Surrogate-model predictions

When tantalum monoboride (010)/Bi2Te2Se(0001) is calculated with surrogate r2SCAN+rVV10 (remark: this method failed a lab check: work of separation), the ideal work of separation is 2.1 J/m².